Surrogate-model predictions

We ran ML-r2SCAN+rVV10 on P-3m1 TiTe2(0001) on Pm-3m Ni3Si(111) and found that its work of separation (WoS) is 1.24 J/m^2.

We ran ML-r2SCAN+rVV10 on Co2Si(001)/TiSb2(112) and found that its work of separation (WoS) is 2.32 J/m^2.

We ran ML-r2SCAN+rVV10 on Fm-3m Fe3Si(100) on Pm-3m BaSnO3(100) (remark: this method failed a lab check: work of separation) and found that its work of separation (WoS) is 3.17 J/m^2.

We ran ML-r2SCAN+rVV10 on Pt3Ge2(001)/Pt2Si3(10-10) and found that its work of separation (WoS) is 2.03 J/m^2.

When Pd4S(100)/Re(0001) is calculated with ML-r2SCAN+rVV10, the work of separation (WoS) is 4.15 J/m^2.

When a film of Al3Sc(111) on SrF2(111) (fluorite type) is calculated with ML-r2SCAN+rVV10 (remark: this method failed a lab check: a work of adhesion's change between two substrates), the interfacial cleavage energy is 0.43 J/m^2.

When ScNbO4(110)/ScTaO4(110) is calculated with ML-r2SCAN+rVV10, the work of separation (WoS) is 2.93 J/m^2.

When Th(110)/Ge2Sb2Te5(0001) is calculated with ML-r2SCAN+rVV10 (remark: this method failed a lab check: work of separation), the work of separation (WoS) is 2.67 J/m^2.

When DyH2(110)/YAg(110) is calculated with ML-r2SCAN+rVV10, the work of separation (WoS) is 1.83 J/m^2.

We ran ML-r2SCAN+rVV10 on RhTe(10-10)/RbO(011) (remark: this method failed a lab check: work of separation) and found that its work of separation (WoS) is 0.34 J/m^2.

When Pm-3m TiRu(100) on P4/mmm NbRu(101) is calculated with ML-r2SCAN+rVV10, the work of separation (WoS) is 5.13 J/m^2.

When Pt(110)/SrZn2P2(10-11) is calculated with ML-r2SCAN+rVV10 (remark: this method failed a lab check: work of separation), the work of separation (WoS) is 2.78 J/m^2.

We ran ML-r2SCAN+rVV10 on PtSe2(0001)/CoSn2(101) and found that its work of separation (WoS) is 0.61 J/m^2.

When Fm-3m SrS(100) on I41/a SrMoO4(001) is calculated with ML-r2SCAN+rVV10, the work of separation (WoS) is 0.44 J/m^2.

When LiC(101)/CaCO3(10-14) is calculated with ML-r2SCAN+rVV10, the work of separation (WoS) is 0.63 J/m^2.

When P-3m1 CaMg2As2(0001) on Fm-3m Mg2Si(111) is calculated with ML-r2SCAN+rVV10, the work of separation (WoS) is 1.59 J/m^2.

When Pd3B(110)/Ag2GeS3(100) is calculated with ML-r2SCAN+rVV10 (remark: this method failed a lab check: work of separation), the work of separation (WoS) is 1.31 J/m^2.

When NiSb(10-10)/NaF(100) is calculated with ML-r2SCAN+rVV10 (remark: this method failed a lab check: work of separation), the work of separation (WoS) is 0.24 J/m^2.

We ran ML-r2SCAN+rVV10 on a film of Rh(001) on Al-terminated Ti2AlN(0001) (211 MAX type) (remark: this method has passed no lab check, and failed one on pairs that react) and found that its interfacial cleavage energy is 5.55 J/m^2.

When NbP(101)/NbSi2(0001) is calculated with ML-r2SCAN+rVV10, the work of separation (WoS) is 3.22 J/m^2.

When NiAl(110)/LuPd(110) is calculated with ML-r2SCAN+rVV10, the work of separation (WoS) is 2.76 J/m^2.

We ran ML-r2SCAN+rVV10 on TiW(100) [bcc (100)]/CoGa3(100) and found that its work of separation (WoS) is 3.95 J/m^2.

We ran ML-r2SCAN+rVV10 on Nb6C5(110)/Zr2Si(211) and found that its work of separation (WoS) is 4.17 J/m^2.

When P21/m ZrTe3(001) on I4mm Pb2ZrTiO6(100) [perovskite (110)] is calculated with ML-r2SCAN+rVV10 (remark: this method failed a lab check: work of separation), the work of separation (WoS) is 0.44 J/m^2.

We ran ML-r2SCAN+rVV10 on MgF2(100)/SiC(100) [F-43m] and found that its work of separation (WoS) is 0.77 J/m^2.

We ran ML-r2SCAN+rVV10 on P21/m V2O5(001) on F-43m BN(110) and found that its work of separation (WoS) is 0.83 J/m^2.

We ran ML-r2SCAN+rVV10 on ScS(100)/c-BN(111)B (remark: this method failed a lab check: work of separation) and found that its work of separation (WoS) is 1.63 J/m^2.

When Au(110)/ThSiO4(110) is calculated with ML-r2SCAN+rVV10 (remark: this method failed a lab check: work of separation), the work of separation (WoS) is 0.75 J/m^2.

When I4/mcm Mo5Si3(110) on Pm-3m BaMoO3(111) is calculated with ML-r2SCAN+rVV10, the work of separation (WoS) is 2.95 J/m^2.

When TaTe4(100)/PdTe2(0001) is calculated with ML-r2SCAN+rVV10, the work of separation (WoS) is 0.37 J/m^2.

We ran ML-r2SCAN+rVV10 on P-6m2 WN(0001) on I4122 CdAs2(110) (remark: this method failed a lab check: work of separation) and found that its work of separation (WoS) is 2.26 J/m^2.

When PtAl(110)/PdHg(101) is calculated with ML-r2SCAN+rVV10, the work of separation (WoS) is 2.45 J/m^2.